Learned estimates of DFT results (not calculations).

tetragonal Ag₃La₁₂Pd₂RhSc₄ (P4/mmm, #123) by ML-DFT-r2SCAN -> ratio of absorption cross-section to particle volume for a small sphere suspended in water at wavelengths of 700 to 1350 nm 4.97 μm²/μm³